## lutetium oxide (space group R3̄c), (011̄1) face, from the bulk band edges
ML-hybrid DFT (HSE06) results
IP: 6.40 eV

## hafnium selenite (space group I4₁/amd), (101) face, from the bulk band edges
ML-hybrid DFT (HSE06) results
IP: 7.75 eV